Crystal, Symmetry, Case, Method, Formation energy of the unrelaxed defect [eV]
ZrMgSn2, P4/nmm, "neutral Mg vacancy, Mg-rich", ML-r2SCAN, 1.02